Estimates, from a fitted model

Columns: ML-estimated enthalpy of formation from the elements [eV/atom]; ML-estimated average atomic volume [Å³ per atom]; ML-estimated Debye θ [K]; ML-estimated melting point [kelvin]
LiCO | -1.34, 10.17, 492, 900
YGe2O5 | -2.62, 11.84, 527, 1700
H7Fe4Se3O17 | -1.19, 10.62, 374, 750
Rb₅NdI₈ | -1.70, 47.6, 108, 880
LaPd₂In₄ | -0.67, 21.7, 238, 1300
Ti₀.₉Si₀.₁N | -1.69, 9.56, 841, 2700
I₅W | -0.15, 37.0, 103, 640
Ru₀.₅₂Au₀.₄₈ | 0.26, 15.16, 282, 1600
SrH₄Br₂O₂ | -1.55, 15.21, 239, 640
Cu₂Cd (I4/mcm) | -0.02, 14.41, 259, 1000
In₃Se₄ | -0.61, 25.9, 178, 1100
PrIrO₃ | -2.31, 12.33, 368, 2000
CsVH₂CO₅ | -1.82, 13.33, 293, 980
KDyF4 | -4.00, 15.37, 317, 1300
AgTe₄Re | -0.09, 26.9, 158, 1100
K₁₁Ge₅I₃O₂₆ | -1.65, 15.88, 314, 1100
FeF5 | -1.70, 13.26, 247, 310
CdH₆SeO₇ | -1.05, 10.27, 297, 600
K3Sm3Cu3Mo8O33 | -2.22, 15.18, 324, 1300
Li₃Ti₃Zn₂Br₃O₁₄ | -1.87, 12.91, 380, 1100
Cs9Rb3Sb2O9 | -1.53, 27.7, 139, 860
PrSc | -0.10, 29.4, 207, 1300
I3O5 | -0.37, 17.28, 217, 650
NdO₂ (neodymium dioxide) | -3.24, 13.93, 412, 2400